Estimates, from a fitted model

# ML-estimated Debye temperature [kelvin]; ML-estimated formation enthalpy [eV atom⁻¹]; ML-estimated thermal conductivity [W/m·K]
TbMn5Sn6P: 308 -0.28 6.9
Ca₂Zn₀.₉₅Ni₀.₀₅O₃: 512 -2.74 3.03
PPbS₂: 188 -0.41 1.01
CeGa2Ge2 (P-3m1): 263 -0.52 18.2
Rb2Zr2Fe2O: 193 -0.71 2.36
SrSi₄H₆F₇: 252 -1.85 1.77
F₂: 157 -0.22 2.33
Ba₀.₄₂Ni₄Sb₅.₁₉Sn₆.₈₁: 269 -0.27 21.2
TlNi₂O₂: 225 -0.86 13.2
Zn₀.₉₉Cd₀.₀₁S: 339 -1.05 13.7
NaV2P2: 360 -0.76 6.1
tetragonal SiMo (P4/nmm, No. 129): 637 -0.43 31.5
GaAs₀.₀₉Sb₀.₉₁: 276 -0.23 12.8
V₂SbC: 396 -0.39 22.5
Tm2Sn2S7: 280 -1.33 0.93
Nd₃MoO₇: 406 -3.26 1.46
YBiAu: 196 -0.74 1.79
Ni₃CSe: 322 -0.07 12.0
FeSnTe3: 162 -0.21 1.51
HfNbS: 335 -1.10 15.0
BaNi2B2: 349 -0.30 12.6
Li6EuPd2RhPb: 216 -0.42 23.7
CeSi₂Rh₀.₆Ir₁.₄: 306 -1.08 4.63
V₀.₈Hf₀.₂: 265 -0.07 13.5
HfNbMn: 294 -0.13 6.6
GaAl₀.₉B₀.₁O₃: 643 -2.82 5.1
PbSn(SiO₃)₂: 337 -2.37 2.14
Mn₂.₂₆₁Bi₀.₃₉₉Rh₅B₂: 334 -0.41 10.6
TaPtNi: 310 -0.52 21.5
Re3Si7: 554 -0.27 39.7
ScYSi: 399 -0.80 6.8
TbSb2Pt: 213 -0.94 10.9